# Properties predicted by machine learning (not first-principles results)

LaCuSn2 (Cmcm)
functional: ML-r2SCAN
phonon free energy at 200 K: -13.6 meV/atom

Ba2ZnBiSb (P2/c)
functional: ML-r2SCAN+rVV10
bulk modulus: 29 GPa